We used a machine-learned model to estimate what the named method would give for every value below; these are not calculations or measurements. Some random noise has been added.

The ML-DFT-HSE06 result for the pairing energy (isolated defects minus complex) for neutral defects of B on Ge's site next to interstitial Ta in zinc-blende SiGe (F-43m, an ordered alloy) is about 1.29 eV.
Method: ML-DFT-r2SCAN; property: interfacial work of separation (both surfaces relaxed, impurity retained by the one that binds it more strongly); structure: the Sn(100)/PtSi(111) interface after the addition of Si at 1.14 monolayer coverage (remark: not checked against measurements); value: 0.74 J m-2.
What does ML-DFT-HSE06 give for the binding energy (positive if they attract) (between neutral defects) of a P–C defect pair (P_Ga–C_O) in beta-gallium oxide? 1.6 eV.
What does ML-DFT-HSE06 give for the pair binding energy for neutral defects (positive if bound) of a defect pair of substitutional La on the Ge site and substitutional Ni on the Ge site in zinc blende Si0.5Ge0.5 (ordered alloy structure)? 1.3 eV.
For reference, the ML-DFT-r2SCAN relaxed interfacial work of separation for MgF₂(101) covered first with 2.6 atoms of B per square nanometre and then with Nb(110) (remark: not checked against measurements) is 0.44 J m-2.
This section concerns Pt at an interstitial site bound to a complex of one vacancy and one P on adjoining lattice sites in diamond-cubic Ge (Fd-3m) (remark: all defects neutral), whose stepwise interstitial binding energy in ML-DFT-HSE06 is 4.4 eV.
ML-DFT-HSE06 puts the complex binding energy (neutral pair from neutral constituents, > 0 is attractive) for a Hf_i-As_Si pair in diamond cubic elemental silicon (Fd-3m) at 0.5 eV.
The ML-DFT-HSE06 number for the incremental interstitial binding energy of the defect in Si made by adding a single C interstitial to the vacancy-centred Sb4V cluster (remark: all defects neutral) is 1.14 eV.
Here the complex binding energy (neutral defects, energy cost of separating the pair) for a pair made of silver at an interstitial site and chlorine at an interstitial site (Agᵢ–Clᵢ) in 3C-gallium(III) phosphide is given by ML-DFT-HSE06 as 1.3 eV.
The complex binding energy for neutral defects (isolated defects minus complex) obtained with ML-DFT-HSE06 for a vacancy on the indium sublattice complexed with hafnium at the indium position in cubic In₂O₃ is 2.29 eV.
The short answer is that the ML-DFT-HSE06 total neutral-cluster binding energy for a vacancy with two Se and one Mg on neighbouring lattice sites in diamond cubic silicon is 7.3 eV.
The ML-r2SCAN+rVV10 data give the separation energy per unit area (after relaxation, impurity kept on the side that minimizes the energy) for the Cu₃Au(111)/IrO₂(110) boundary decorated with Ti impurities at 2.5e14 cm⁻² (remark: this method has passed no lab check, and failed one on pairs that react) as about 1.80 J m-2.
The ML-r2SCAN+rVV10 prediction for the relaxed separation work (lower of the values for leaving the impurity on the film or on the substrate) of Y(0001) on Ta₂C(01-11) with Si impurities at 1.3e15 cm⁻² between them (remark: this method has passed no lab check, and failed one on pairs that react) is about 3.2 J m-2.
Entry for an overlayer of Ir(001) on LaAlO₃(11-20) with 4.9 O atoms per square nanometre at the buried interface (remark: not checked against measurements): ML-DFT-r2SCAN relaxed adhesion energy (work per area to split the interface, minimized over which surface keeps the impurity) = 1.4 J m-2.
Within the ML-DFT-HSE06 approximation, the pairing energy (neutral pair from neutral constituents, > 0 is attractive) for the P–B complex (P<sub>Ti</sub>–B<sub>i</sub>) in anatase (titanium dioxide) takes the value 1.0 eV.
Within ML-DFT-r2SCAN, the interface segregation energy for As substituting for Si at the buried interface of ZrSi₂-covered Si(110) (remark: an idealized interface) comes to about -1.4 eV.
The short answer is that the ML-DFT-HSE06 binding energy of the complex (positive = bound) for neutral pair from neutral constituents for Ta on Si's site next to Te on Si's site in diamond cubic Si (Fd-3m) is 1.11 eV.
System: an interface between Pb and Si(110) containing B at a site normally held by Si (remark: an idealized interface); functional: ML-DFT-r2SCAN; dopant segregation energy (best interface site relative to the semiconductor interior, negative if the interface is preferred): -0.6 eV.
